Task: estimate the ML-r2SCAN+rVV10 result for Ga0.61Zn0.31In0.08O1.345 glass (remark: a learned potential made the glass).
Answer: Young's modulus 104 GPa

Task: estimate the ML-DFT (r2SCAN) result for the (11-20) surface of Ca2YZn6 (P6/mmm).
Answer: work function 3.61 eV

Task: estimate the ML-DFT (r2SCAN) result for SnGe2PbS8 (P-1).
Answer: predicted band gap 1.24 eV

Q: What does ML-r2SCAN+rVV10 with HSE06 band edges give for the 1L ZrS3/Pt(100) interface (remark: this method failed a lab check)?
A: The electron barrier is 0.35 eV.

Task: estimate the ML-DFT (r2SCAN) result for W5Ni2Rh3Ir6 (Pm).
Answer: shear modulus 165 GPa

Task: estimate the ML-HSE06 with spin–orbit coupling result for the junction between AlGaP (Al fraction 0.625) and AlAsP (P fraction 0.1875), (110) orientation, at the in-plane lattice constant of GaAs (remark: this method failed a lab check).
Answer: hole barrier from the first layer into the second -0.06 eV

Q: What does ML-DFT (r2SCAN) give for the (10-10) surface of W2PdC (P63/mmc)?
A: The adsorption energy of OH by r2SCAN is -1.39 eV.

Q: What does ML-DFT (r2SCAN) give for Au2Zr11Sr3N20 (C2/c)?
A: The formation energy is -1.37 eV per atom.